Estimates, from a fitted model

ML-estimated ionization potential [electron-volts]
CH1.5F4.5NSnCl3: 8.62
CH5N2GeBr3: 6.48
CH6NSnF3: 7.38
barium cadmium antimonide (Ba2CdSb2): 3.57
NiAsS3: 6.21
K2GeC4I2N4: 7.09
MgSrSeH: 4.77
Ge0.99Si0.01S: 5.60